Q: What does ML-DFT-r2SCAN give for ScSbCo2 [No. 123]?
A: The plasma frequency is 3.68 eV.

Q: What does ML-DFT-r2SCAN give for P3Mo3Sb2 [No. 155]?
A: The plasma frequency is 2.14 eV.

Task: estimate the ML-DFT-r2SCAN result for BaAgAs2 [Cmcm].
Answer: plasma frequency 4.72 eV

Q: What does ML-r2SCAN, from the Fermi surface give for Cu13Ta3Nb9O36 [No. 1]?
A: The mean plasma frequency is 0.70 eV.

Task: estimate the ML-DFT-r2SCAN result for Hf3NbAl8 [R3m].
Answer: plasma frequency 3.06 eV

Task: estimate the ML-DFT-r2SCAN result for CaIrSn5 [P4/mmm].
Answer: plasma frequency 3.99 eV

Q: What does ML-r2SCAN+rVV10 give for Ba5As3 [No. 12]?
A: The plasma frequency is 0.53 eV.

Task: estimate the ML-DFT-r2SCAN result for VMnNi2 [No. 139].
Answer: plasma frequency 3.84 eV

Q: What does ML-DFT-r2SCAN give for LaMnZr2N4 [Cmcm]?
A: The intraband plasma energy at the r2SCAN level is 2.10 eV.

Task: estimate the ML-DFT-r2SCAN result for La2Mg2Ga12Tc2Pt9 [No. 123].
Answer: plasma frequency 3.91 eV

Task: estimate the ML-DFT-r2SCAN result for Zr5InSb2 [I4/mcm].
Answer: plasma frequency 2.51 eV

Task: estimate the ML-DFT-r2SCAN result for V2Mn2Sn [No. 127].
Answer: plasma frequency 2.80 eV